crystal	space group	functional	remark	result
W10TeAs3	P4mm	ML-r²SCAN+rVV10	-	width of the hyperbolic frequency range 0.001 eV
NaMnCrO3	R3m	ML-r²SCAN+U	-	Young's modulus (Y) 187 GPa
Ba6Fe2Co3Ni3Ir4	Cmcm	ML-DFT (r2SCAN)	-	DOS at the Fermi level 0.459 per eV per atom
TmCr4Rh8	I4/mmm	ML-DFT (r2SCAN)	4f moments left out	energy of the lowest non-ferromagnetic order relative to the ferromagnetic state -156 meV per magnetic atom